Surrogate-model predictions

| formula | theory | remark | result |
|---|---|---|---|
| C2/m NbAs2(20-1) on Fm-3m Au(100) | surrogate r²SCAN+rVV10 | - | interface separation energy 2.1 J/m2 |
| Fm-3m Pb(100) on I41/a SrMoO4(001) | surrogate r²SCAN+rVV10 | this method failed a lab check: work of separation | interface separation energy 0.36 J/m2 |
| P42/ncm AuBr(001) on Pa-3 MgSe2(100) | surrogate r²SCAN+rVV10 | - | interface separation energy 0.2 J/m2 |
| Au(100) [Fm-3m]/CuI(111)A [F-43m] junction | surrogate r²SCAN+rVV10 | this method failed a lab check: work of separation | interface separation energy 0.93 J/m2 |
| NdTe(100) [Fm-3m]/PtGe2(010) [Pnnm] junction | surrogate r²SCAN+rVV10 | - | interface separation energy 1.39 J/m2 |
| K2SnCl6(100) [Fm-3m]/Ar(100) [Fm-3m] junction | surrogate r²SCAN+rVV10 | - | interface separation energy 0.07 J/m2 |
| PtGe2(110) [Pnnm]/C(110) [Fd-3m] junction | surrogate r²SCAN+rVV10 | this method failed a lab check: work of separation | interface separation energy 2.78 J/m2 |
| Pt(001) bonded to Ti5Si3(10−10) | surrogate r²SCAN+rVV10 | this method has passed no lab check, and failed one on pairs that react | work of interfacial separation per unit area 5.48 J/m2 |
| PbI2(0001) [P6_3mc]/BeO(10-10) [P6_3mc] junction | surrogate r²SCAN+rVV10 | - | interface separation energy 0.26 J/m2 |
| R-3m Ti5Al2C3(0001) on Pmmm KAuO2(001) | surrogate r²SCAN+rVV10 | this method failed a lab check: work of separation | interface separation energy 0.32 J/m2 |
| Y(0001) bonded to NbN(110) | surrogate r²SCAN+rVV10 | this method has passed no lab check, and failed one on pairs that react | work of interfacial separation per unit area 3.86 J/m2 |
| Sr2NBr(0001) [R-3m]/PbTiO3(100) [P4mm] junction | surrogate r²SCAN+rVV10 | - | interface separation energy 0.34 J/m2 |